Calculated results with some random noise added

formula, space group, case, functional, remark, result
α-Al₂O₃, -, aluminum-site lanthanum paired with a copper interstitial (La_{Al}–Cuᵢ), approximate hybrid DFT (HSE06), the host may rearrange around La_Al–Cu_i(-1); the host may rearrange around Cu_i(-1), binding energy E_b for La_{Al}⁰ + Cuᵢ¹⁻ → (La_{Al}–Cuᵢ)¹⁻ (positive = bound) 0.45 eV
4H-SiC, -, silicon-site beryllium paired with silicon-site titanium (Be_{Si}–Ti_{Si}), approximate hybrid DFT (HSE06), -, transition level ε(0/1-) measured from the VBM 0.51 eV
o-HfO₂, Pca2₁, hafnium-site scandium paired with a hydrogen interstitial (Sc_{Hf}–Hᵢ), approximate hybrid DFT (HSE06), the host may rearrange around Sc_Hf(+1), binding energy E_b for Fermi level at the host's own trapped hole's level (positive = bound) 0.34 eV
wurtzite AlN, -, aluminum-site scandium paired with a vacant aluminum site (Sc_{Al}–Vac_{Al}), approximate hybrid DFT (HSE06), Sc_Al–v_Al can rearrange into a lower defect; v_Al can rearrange into a lower defect, binding energy E_b for Sc_{Al}⁰ + Vac_{Al}⁰ → (Sc_{Al}–Vac_{Al})⁰ (positive = bound) 0.34 eV
β-Ga₂O₃, -, "potassium interstitial migration, singly positive", approximate DFT (r2SCAN), -, E_mig along [0 1 0] 0.62 eV